These calculated values have been blurred a little, so none is exact

bulk 2H-WSe2, H_i carrying total charge +1 by approximate HSE06 -> long-range migration barrier (within the (0 0 1) plane) 1.03 eV
HfZrO4 (Pc), 0 state of Ge atom at an interstitial site, ordered ferroelectric by approximate HSE06 -> migration barrier (along [0 0 1]) 2.01 eV
bixbyite In2O3, Fe_In bound to a nearest-neighbour In vacancy [-3], unpaired electrons: 5 by approximate r2SCAN -> kinetic barrier to long-range diffusion (in all three dimensions) 1.56 eV
TiO2 (I41/amd), +3 state of the interstitial N atom, anatase by approximate r2SCAN -> migration barrier (in all three dimensions) 1.19 eV